Calculated results with some random noise added

approximate HSE06 run on theta-Al2O3 (C2/m), Hf on Al's site next to N on O's site finished: (+1/0) level measured from the valence band maximum = 0.88 eV
approximate HSE06 run on monoclinic HfO2, Si_Hf-Ti_Hf complex (remark: some electrons of Si_Hf–Ti_Hf(-3) may be the host's own) finished: (-2/-3) level measured from the valence band maximum = 5.6 eV
approximate HSE06 run on zinc-blende GaAs (F-43m), Be_Ga-Ga_As pair finished: transition level above valence band (-1/-2) = 1.05 eV
approximate HSE06 run on w-AlN, Zn on Al's site next to a vacancy of N (remark: at or just beyond a band edge in HSE06) finished: transition level above valence band (-2/-3) = 6.15 eV
approximate HSE06 run on α-quartz SiO2, S replacing an O atom beside substitutional Ge on the Si sublattice (remark: the host may rearrange around Ge_Si–S_O(-2)) finished: binding energy of the pair in charge state -2 = 2.01 eV
approximate HSE06 run on monoclinic ZrO2 (P21/c), Ga on Zr's site next to La on Zr's site (remark: the host may rearrange around Ga_Zr–La_Zr(+1); a lower state of Ga_Zr–La_Zr(+1) may be missing; the host may rearrange around Ga_Zr(+1)) finished: pair binding energy (Ga_Zr(+1) + La_Zr(0) → Ga_Zr–La_Zr(+1)) = 2 eV
approximate HSE06 run on wurtzite ZnO, Si at a Zn site next to substitutional Sn on the Zn sublattice (remark: Si_Zn–Sn_Zn(+4) may not be converged) finished: energy of the +4/+2 transition above the valence band top = 1.22 eV
approximate HSE06 run on zinc-blende ZnTe, nearest-neighbor pair of a Te vacancy and Cl on the Te site (remark: the host may rearrange around Cl_Te–v_Te(+1)) finished: (+3/+1) level measured from the valence band maximum = 0.39 eV
approximate HSE06 run on diamond cubic Si (Fd-3m), complex of substitutional Ge on the Si sublattice and interstitial Cu finished: neutral complex dissociation energy = -0.14 eV
approximate HSE06 run on bixbyite In2O3, substitutional C on the O site as a nearest neighbour of W on the In sublattice (remark: the host may rearrange around C_O–W_In(+8); C_O–W_In(+8) may not be converged; C_O–W_In(+7) has rearranged away from the named sites; the host may rearrange around C_O–W_In(+7); C_O–W_In(+7) may not be converged; a level of C_O–W_In may be missing) finished: E(+8/+7) − E_VBM = -0.69 eV
approximate HSE06 run on cubic diamond (C), C_i defect and substitutional Mg on the C site on neighbouring sites finished: charge-conserving binding energy for Mg_C(-2) + C_i(0) → Mg_C–C_i(-2) = 2.78 eV
approximate HSE06 run on 4H-SiC (P63mc), 1NN complex of P occupying one C site with S on the C sublattice finished: (+1/0) level measured from the valence band maximum = 3.49 eV
approximate HSE06 run on Hf0.5Zr0.5O2 in hafnia's polar orthorhombic form, with Hf and Zr in alternate (001) planes, complex of the H interstitial and Y at a site normally held by Zr at nearest-neighbour separation finished: binding energy (Fermi level at mid-gap) = -0.03 eV
approximate HSE06 run on HfSiO4 (I41/amd), 1NN complex of Si on the Hf sublattice with the Ti_Hf substitutional defect finished: binding energy (attraction positive) for Si_Hf(0) + Ti_Hf(-1) → Si_Hf–Ti_Hf(-1) = 0.56 eV
approximate HSE06 run on CaF2 (Fm-3m), Zn_i^0, fluorite-type finished: migration barrier (in all three dimensions) = 1.02 eV
approximate r2SCAN run on InGaZnO4, Ar_i in the 0 charge state, ordered crystalline finished: hopping barrier for long-range diffusion (along [0 1 0]) = 1.35 eV